ZnxCd1−xSe (x = 0.1875)–ZnxCd1−xSe (x = 0.0625) heterointerface, pseudomorphic on GaAs(110) by ML-HSE06 + spin-orbit coupling (remark: this method failed a lab check) → electron barrier from Zn0.1875Cd0.8125Se into Zn0.0625Cd0.9375Se -0.1 eV
calcium magnesium nitride (P-3m1), Ni(Mg) defect, in the growth limit that most favours this defect by ML-r²SCAN with HSE06 band edges (remark: further charges may be stable) → midgap formation energy 1.5 eV